Estimated by a model fitted to DFT

When Tb (101̄1)/Hf₃AlN (021) is calculated with ML-r2SCAN+rVV10, the work of separation is 3.13 J/m².

We ran ML-r2SCAN+rVV10 on TiSi₂ (111) (Fddd)/CuSbS₂ (001) (remark: this method failed a lab check: work of separation) and found that its work of separation is 0.94 J/m².

When Pm-3m VIr3(100) on Pnma PtGe(001) is calculated with ML-r2SCAN+rVV10, the work of separation is 4.08 J/m².

We ran ML-r2SCAN+rVV10 on PrMg₂ (110)/PtIn₂ (110) and found that its work of separation is 2.47 J/m².

We ran ML-r2SCAN+rVV10 on Ta (100)/β-W (100) and found that its work of separation is 5.53 J/m².

When hexagonal NbN (101̄0)/NdCd (111) is calculated with ML-r2SCAN+rVV10, the work of separation is 2.14 J/m².

When Cu₁₅Si₄ (110)/NbGe₂ (101̄0) is calculated with ML-r2SCAN+rVV10, the work of separation is 3.05 J/m².

When Pnma NiSi(001) on R-3m RbDyO2(10-14) is calculated with ML-r2SCAN+rVV10 (remark: this method failed a lab check: work of separation), the work of separation is 1.41 J/m².

We ran ML-r2SCAN+rVV10 on F-43m NiMnSb(111) on P63/mmc Ti2InN(0001) and found that its work of separation is 3.62 J/m².

We ran ML-r2SCAN+rVV10 on Ti₃InN (110)/LaTe (100) and found that its work of separation is 1.75 J/m².

We ran ML-r2SCAN+rVV10 on LaVO₄ (001)/ε-GaSe (0001) and found that its work of separation is 0.27 J/m².

When CuS₂ (110)/Nb₅B₆ (010) is calculated with ML-r2SCAN+rVV10, the work of separation is 4.03 J/m².

When TiO₂ (101) (P4₂/mnm)/Rb₂O (111) is calculated with ML-r2SCAN+rVV10, the work of separation is 0.5 J/m².

When P4/mmm BaNb4O6(001) on P-62m SrAs(10-10) is calculated with ML-r2SCAN+rVV10 (remark: this method failed a lab check: work of separation), the work of separation is 1.3 J/m².

When hexagonal NbN (101̄2)/monoclinic HfO₂ (111̄) is calculated with ML-r2SCAN+rVV10 (remark: this method failed a lab check: work of separation), the work of separation is 2.45 J/m².

When P-6m2 LiPd(10-11) on C2/m Y2Si2O7(110) is calculated with ML-r2SCAN+rVV10 (remark: this method failed a lab check: work of separation), the work of separation is 1.48 J/m².

We ran ML-r2SCAN+rVV10 on Pt₃Si (111̄)/InGaO₃ (0001) (remark: this method failed a lab check: work of separation) and found that its work of separation is 1.5 J/m².

We ran ML-r2SCAN+rVV10 on LaInO₃ (100)/SiGe (110) and found that its work of separation is 1.95 J/m².

When TiB₂ (101̄2)/TiS₂ (0001) is calculated with ML-r2SCAN+rVV10 (remark: this method failed a lab check: work of separation), the work of separation is 2.04 J/m².

We ran ML-r2SCAN+rVV10 on Mo₃B₂ (201)/PtGe₂ (110) and found that its work of separation is 2.82 J/m².

When F-43m ZnTe(110) on Pmmm KAuO2(010) is calculated with ML-r2SCAN+rVV10, the work of separation is 0.27 J/m².

We ran ML-r2SCAN+rVV10 on Cd(0001) on C-ended Ti3AlC(001) (antiperovskite structure) (remark: this method has passed no lab check, and failed one on pairs that react) and found that its work of separation is 1.7 J/m².

We ran ML-r2SCAN+rVV10 on Nb (100)/ScB₂ (0001) and found that its work of separation is 7.07 J/m².

When RuSb₂ (110)/YF₃ (010) is calculated with ML-r2SCAN+rVV10, the work of separation is 0.32 J/m².

We ran ML-r2SCAN+rVV10 on LaCu₂ (101̄0)/Au (111) and found that its work of separation is 2.72 J/m².

We ran ML-r2SCAN+rVV10 on Ti₂AlN (0001)/SrMg₂As₂ (101̄1) (remark: this method failed a lab check: work of separation) and found that its work of separation is 1.88 J/m².

When Zr₃Si (100)/HoHg (110) is calculated with ML-r2SCAN+rVV10, the work of separation is 2.67 J/m².

When P63/mmc AgCoO2(0001) on Pbcn MgNb2O6(100) is calculated with ML-r2SCAN+rVV10, the work of separation is 1.6 J/m².

When RuO₂ (100)/CaS (100) is calculated with ML-r2SCAN+rVV10 (remark: this method failed a lab check: work of separation), the work of separation is 0.67 J/m².

We ran ML-r2SCAN+rVV10 on V₃Sn (100)/CdBr₂ (0001) (remark: this method failed a lab check: work of separation) and found that its work of separation is 0.62 J/m².

We ran ML-r2SCAN+rVV10 on Rb₂Te (110)/Ca₃WO₆ (001) and found that its work of separation is 0.53 J/m².

We ran ML-r2SCAN+rVV10 on TiSi₂ (010) (Cmcm)/HfC (100) and found that its work of separation is 2.63 J/m².